Rough figures, taken from calculations and perturbed at random

* h-BN [P6<sub>3</sub>/mmc], Be dopant on a B site complexed with a Mg dopant on a B site: approximate DFT-HSE06 (remark: Be_B–Mg_B(-2) has rearranged away from the named sites) complex binding energy for (Be<sub>B</sub>–Mg<sub>B</sub>)<sup>-2</sup> from Be<sub>B</sub><sup>-1</sup> + Mg<sub>B</sub><sup>-1</sup> (> 0 is attractive) 0.3 eV